Estimates, from a fitted model

ML-estimated elastic constant c13 [GPa]:
SnNF | 71
YFe2B2Ta | 90
Cs3EuAs3SnF22 | 7.5
KIn0.8Ga0.2Se2 | 13
K3NaSeO5 | 24
NH4V4O6Br | 51
Mg0.98Ni0.02Cu3H6Cl2O6 | 26
ZnPdSeO6 | 77
Fe0.8Co0.2V2O4 | 150
Cs2BaHgH2O4 | 19
BiF4 | 7.6
La3Si6Te4Ru8 | 80
Zr0.83Ce0.17O2 | 90
Zn0.05Cd0.95Se | 41
Ir3S8 | 75
Sr3BiCrO6 | 58
Cr5Si2P | 67
TaB1.8715Ga0.0985 | 200
Li0.3Ca0.7 | 12
Rb2Ge3.85Si0.15O9 | 49
Ho2Te3 (holmium(III) telluride) | 26
NaLi0.7Rb0.3S | 20
Co0.08Ru0.92 | 170
F2 | 2.7
YbAuAs | 46
Ba3NaHoNb3F25 | 24
ZnAs4 | 34
Ag0.8Na0.2GaS2 | 42
ZnBrF | 19